Approximate values from a learned model for known or invented materials (not calculations).

With ML-r2SCAN+rVV10, we obtain for the neutral V$_{Ag}$ defect in monoclinic Ag$_{2}$ZrTe$_{3}$ (space group C2/m, no. 12) (Ag-rich) an E$_{f}$ of 0.25 eV.
With ML-r2SCAN, we obtain for the neutral V$_{Ir}$ defect in orthorhombic Ir$_{19}$Sc$_{17}$Si$_{25}$ (space group Pmmm, no. 47) (Ir-rich) an E$_{f}$ of 0.32 eV.
Calculations on the neutral V$_{Se}$ defect in rhombohedral BiPSe$_{3}$ (space group R3c, no. 161) (Se-rich) with ML-r2SCAN+rVV10 yield an E$_{f}$ of 1.09 eV.
Calculations on a neutral In vacancy in Y2InS (space group R-3m) (In-rich) with ML-r2SCAN yield an E$_{f}$ of 2.12 eV.
With ML-r2SCAN, we obtain for a neutral N vacancy in KY2Zr6N8 (space group P2/m) (N-rich) an E$_{f}$ of 3.79 eV.
Calculations on the neutral V$_{Ga}$ defect in tetragonal CuGaAl (space group P4$_{2}$/mmc, no. 131) (Ga-rich) with ML-r2SCAN yield an E$_{f}$ of 1.62 eV.
With ML-r2SCAN, we obtain for a neutral N vacancy in Ca4AmN5 (space group I4/m) (N-rich) an E$_{f}$ of 0.36 eV.
With ML-r2SCAN, we obtain for the neutral V$_{Si}$ defect in orthorhombic Ba$_{3}$Ru$_{2}$Si$_{3}$ (space group Cmcm, no. 63) (Si-rich) an E$_{f}$ of 2.56 eV.
Calculations on the neutral V$_{Te}$ defect in monoclinic ScSb$_{3}$Te$_{6}$ (space group P2$_{1}$/m, no. 11) (Te-rich) with ML-r2SCAN+rVV10 yield an E$_{f}$ of 1.09 eV.
With ML-r2SCAN, we obtain for the neutral V$_{Si}$ defect in rhombohedral Ru$_{4}$AsSi$_{3}$ (space group R3, no. 146) (Si-rich) an E$_{f}$ of 2.50 eV.
With ML-r2SCAN, we obtain for the neutral V$_{Ba}$ defect in tetragonal BaPuO$_{3}$ (space group P4mm, no. 99) (Ba-rich) an E$_{f}$ of 6.32 eV.
With ML-r2SCAN, we obtain for a neutral In vacancy in Zr15In16 (space group P-1) (In-rich) an E$_{f}$ of 1.81 eV.
With ML-r2SCAN, we obtain for a neutral O vacancy in ZrO2 (space group P21/c) (O-rich) an E$_{f}$ of 6.47 eV.
With ML-r2SCAN, we obtain for the neutral V$_{O}$ defect in triclinic C$_{4}$H$_{6}$N$_{2}$O$_{7}$SSr (space group P$\bar{1}$, no. 2) (O-rich) an E$_{f}$ of 2.66 eV.
Calculations on the neutral V$_{In}$ defect in tetragonal YRu$_{4}$In$_{6}$ (space group I$\bar{4}$2m, no. 121) (In-rich) with ML-r2SCAN yield an E$_{f}$ of 2.38 eV.
With ML-r2SCAN+U, we obtain for the neutral V$_{O}$ defect in triclinic BTi$_{4}$O$_{8}$ (space group P$\bar{1}$, no. 2) (O-rich) an E$_{f}$ of 5.97 eV.